According to ML-r2SCAN+U, a (010)-oriented orthorhombic DyFeO3 surface (from the bulk band edges) (remark: 4f levels left out) has a valence band maximum below the vacuum level of 6.0 eV.

According to ML-r2SCAN+rVV10, a (01-1)-oriented NaAl6Sb7Te8Cl24 surface (P1) has a surface energy per unit area of 0.1 J/m².

According to ML-r2SCAN meta-GGA, a film of Ta2Ni on gallium nitride (000-1) has an interface energy per unit area of 1.0 J/m².

According to ML-DFT (PBEsol), BaCa2Si3O9 (P-1) has a static dielectric constant ε0 of 10.

According to ML-r2SCAN+rVV10, a neutral Se vacancy in Sn2AlSe3 (C2/m) (Se-rich) has a formation enthalpy of 2.3 eV.

At the ML-r2SCAN+rVV10 level, Na2Ni(NH3)2(NH2)4 (I4/m) shows a mh of 10 m_0.

At the ML-r2SCAN meta-GGA level, VSb2 on AlP(001) shows an interface energy per unit area of 1.0 J/m².

At the ML-r2SCAN meta-GGA level, amorphous aluminum zinc tantalum hafnium oxide (Zn/(Al+Zn+Ta+Hf) = 0.29, Ta/(Al+Zn+Ta+Hf) = 0.19, Hf/(Al+Zn+Ta+Hf) = 0.17) (remark: a learned potential made the glass) shows an ε(0) of 14.